These calculated values have been blurred a little, so none is exact.

If you need the Schottky barrier Φ_n for Bi on top of InGaAs2(001) (remark: this method failed a lab check: a barrier's change between two contacts on one III–V crystal; this method failed a lab check: a barrier's change between two nitrides or other such compounds on Si or Ge), approximate r²SCAN with HSE06 band edges gives about -0.20 eV.
Entry for amorphous Ca0.5Ti0.5O1.09N0.27 on 4H-SiC (remark: a learned potential made the glass; this method failed a lab check: barrier for electrons): approximate r²SCAN with hybrid band edges CBO (Ca0.5Ti0.5O1.09N0.27 relative to 4H-SiC) = -0.48 eV.
Density functional theory with approximate r²SCAN with hybrid band edges puts the CBO (Al0.5Ga0.5O1.09N0.27 relative to Ge) for amorphous Al0.5Ga0.5O1.09N0.27 on Ge (remark: a learned potential made the glass; this method failed its lab check) at about 0.87 eV.
The approximate r²SCAN+rVV10 with HSE06 band edges prediction for the Schottky barrier Φ_n of R-3 Pd20Te7(11-20) on C2/c Ta2O5(110) (remark: this method failed a lab check: a barrier's change between two metals on one substrate) is 1.8 eV.
The approximate r²SCAN with HSE06 band edges prediction for the Schottky barrier Φ_n of Y on top of Cd2SeTe(110) (remark: this method failed a lab check: a barrier's change between two contacts on one III–V crystal; this method failed a lab check: a barrier's change between two nitrides or other such compounds on Si or Ge) is -1.01 eV.
The approximate r²SCAN+rVV10 with HSE06 band edges functional places the Schottky barrier Φ_n for Ni2In3(0001) (P-3m1)/Ga2O3(0001) (R-3c) (remark: this method failed a lab check: a barrier's change between two metals on one substrate) at about 0.95 eV.
Applied to PtGe2 on top of AlGaSb2(001) (remark: this method failed a lab check: a barrier's change between two contacts on one III–V crystal; this method failed a lab check: a barrier's change between two nitrides or other such compounds on Si or Ge), approximate r²SCAN with HSE06 band edges gives the Schottky barrier Φ_n as about 0.3 eV.
Entry for Pm-3m Ni3Ge(110) on Pnma GeSe(100) (remark: this method failed a lab check: a barrier's change between two metals on one substrate): approximate r²SCAN+rVV10 with HSE06 band edges Schottky barrier Φ_n = 1.00 eV.
Going by approximate r²SCAN+rVV10 with HSE06 band edges, the Schottky barrier Φ_n for the Rh(100)/single-layer PbI2 contact (remark: the sheet didn't stay whole; this method failed a lab check: a barrier's change between two contacts, against spectra) should be 1.0 eV.
For NbIr on top of AlGaN2(000-1) (remark: this method failed its lab check), the Schottky barrier Φ_n expected from approximate r²SCAN with HSE06 band edges is 1.1 eV.
Property: Schottky barrier Φ_n; system: C(0001) (P6_3/mmc)/CuRhO2(01-12) (R-3m) (remark: this method failed a lab check: a barrier's change between two metals on one substrate); approximate r²SCAN+rVV10 with HSE06 band edges value: about 1.50 eV.
Approximate r²SCAN+rVV10 with HSE06 band edges puts the Schottky barrier Φ_n for Pm-3n Nb3Te(100) on Fdd2 Sr3P4(010) (remark: this method failed a lab check: a barrier's change between two metals on one substrate) at about 0.42 eV.
Question: For ScSb(100) (Fm-3m)/AgGaSe2(110) (I-42d) (remark: this method failed a lab check: a barrier's change between two metals on one substrate), what is the Schottky barrier Φ_n in approximate r²SCAN+rVV10 with HSE06 band edges? Answer: 0.89 eV.
With exchange and correlation described by approximate r²SCAN with HSE06 band edges, the Schottky barrier Φ_n for Pd2Ga on top of Si(111) (remark: this method failed its lab check) is 0.88 eV.
The approximate r²SCAN+rVV10 with HSE06 band edges data give the Schottky barrier Φ_n for the Os(10-10)/single-layer BiOBr contact (remark: this method failed a lab check: a barrier's change between two contacts, against spectra) as -0.8 eV.
